Estimates, from a fitted model

Each compound, then its ML-estimated band gap [eV]
ZnCe₂Sr₂Br₂O₅: 3.0
BaIn₂As₀.₂P₃.₈O₁₄ (C2/c, #15): 4.1
K0.2Na0.8Ge2N3: 3.4
InAg₁.₇₅Sb₅.₇₅Se₁₀.₃₄Te₀.₆₆: 0.9
Al₃.₇₆V₀.₂₄Bi₂O₉: 2.8
PbTl₄Cl₆: 3.2
NdEuCuSe3: 1.7
Ba₄GaSe₈: 1.8
V₂GdSbO₈: 2.1
YIO: 4.6
Li2Te3W3O16: 3.8
SnBaCaS₄ (Ama2, #40): 2.9
In₃MnNa₆Rb₃Se₁₀: 2.3
CaAg₂GeS₄: 1.9
Al₆Sr₄O₁₂S: 4.7
GeSb₀.₅₆Bi₁.₄₄Te₄: 0.24